Machine-learning estimates, not calculations

Compound	Symmetry	System	Method	Result
ZrO2	P21/c	Sb migration by the interstitial mechanism, monoclinic, charge +1	surrogate r2SCAN	migration barrier 2.21 eV
orthorhombic Si2N2O	-	interstitial Au [0]	ML-predicted r2SCAN	diffusion barrier 0.51 eV
In2O3	Ia-3	Pt migration by the interstitial mechanism, bixbyite, charge 0	estimated r2SCAN	energy barrier for diffusion (excluding formation) 1.38 eV
rutile GeO2	-	S(O) diffusing via V(O) carrying total charge +2	ML-predicted HSE06	migration barrier 2.58 eV
Ta	-	mobile interstitial F, bcc	ML-estimated r2SCAN	migration enthalpy 0.78 eV
bixbyite Y2O3	-	Au in interstitial configuration with charge +3	ML-estimated r2SCAN	migration barrier 1.48 eV
SiC	F-43m	vanadium migration by the interstitial mechanism, 3C, charge +1	ML-predicted hybrid DFT (HSE06)	migration barrier 2.86 eV
AlAs	F-43m	W_int [+2], zinc-blende	ML-r2SCAN	long-range migration barrier 1.45 eV
hexagonal lanthanum sesquioxide	P-3m1, #164	migration of the vanadium interstitial, singly positive	ML-estimated r2SCAN	migration barrier 1.28 eV
Sc2O3	-	mobile interstitial Cu carrying total charge +1, bixbyite	surrogate r2SCAN	migration barrier 0.72 eV
Ge	-	interstitial Ag [+2], diamond-cubic	ML-predicted HSE06	diffusion barrier 0.42 eV
Ga2O3	C2/m	interstitial Ag atom [+2], β-phase	ML-estimated r2SCAN	energy barrier for diffusion (excluding formation) 0.29 eV
rhombohedral LaAlO3	-	interstitially diffusing Ge with charge +2	estimated r2SCAN	rate-limiting migration barrier 1.46 eV
BAs	-	H interstitial in charge state -1, zinc-blende	ML-HSE06	migration barrier 1.28 eV
fluorite CaF2	-	0 state of the interstitial Pt atom	ML-HSE06	migration energy 1.07 eV
silicon	-	Mn substituting Si and migrating via a Si vacancy, q = +2	ML-r2SCAN	activation energy for migration 1.57 eV